Estimates, from a fitted model

compound | ML-estimated Debye temperature θ_D [kelvin]
Pd5OAs is 227
Sn2Os is 280
AlFeNi2 is 394
SrY4Si is 247
CeNiSi3 is 408
HfNbTiVCe is 188
Ta3S7 is 233
VBi2 is 147
Tb2Tl0.6Te0.4 is 185
Cd2PrVO6 is 339
SmCoPt is 227
Gd6Hf6MnO22 is 439
InZrSe3 is 189
GdCoSc4Ge2 (No. 166) is 323
Y3Mn9Sn3Si2 is 349
Nb20.4Ru5.415Au0.285Ge3.9 is 400